The numbers that follow are not calculations or measurements: all are machine-learned estimates of what the specified method would give. Some random noise has been added.

Applied to the first-neighbour pair formed by a single Ba atom replacing Sn and a single C atom replacing Sn in rutile SnO2, ML-predicted HSE06 gives the neutral-pair binding energy (positive when the pair is more stable than its separate neutral parts) as 2.18 eV.
With exchange and correlation described by ML-predicted HSE06, the binding energy (drop in energy from two distant neutral defects to one neutral pair) for the nearest-neighbour pair of one Cu atom in an interstitial position and one Au atom in an interstitial position in Al2O3 (C2/m) is 2.5 eV.
Q: What is the ML-predicted HSE06 pair binding energy (energy of the isolated neutral defects minus that of the neutral pair) for the W monovacancy with a single Ru atom replacing W as its nearest neighbour in WS2 (P63/mmc)? A: 0.8 eV.
According to ML-predicted HSE06, the neutral complex binding energy for an interstitial Pt atom taken up by the V_Ce defect in fluorite CeO2 equals 5.7 eV.
With ML-predicted HSE06, the pair dissociation energy (energy needed to split the neutral pair into isolated neutral defects) for one Si atom in place of a host Ti atom and the Sb_O substitutional defect in adjacent positions in the anatase TiO2 lattice is 0.32 eV.
With exchange and correlation described by ML-predicted HSE06, the pair binding energy (neutral charge states, negative if unbound) for an added O atom on top of the layer next to B at a site normally held by Mo in monolayer MoS2 is 1.1 eV.
In ML-predicted HSE06, the binding energy (drop in energy from two distant neutral defects to one neutral pair) associated with the In-on-Ga substitution paired with Ru on the Ga sublattice at nearest-neighbour distance in GaN is 0.6 eV.
The neutral complex binding energy that ML-predicted HSE06 assigns to Cr at an interstitial site adjacent to a single Ba atom replacing W in WS2 (P63/mmc) is 2.0 eV.
Note that the ML-predicted HSE06 pair dissociation energy (energy needed to split the neutral pair into isolated neutral defects) for the nearest-neighbour configuration of Ta occupying one La site and a single La vacancy in La2O3 (P-3m1) is 4.2 eV.
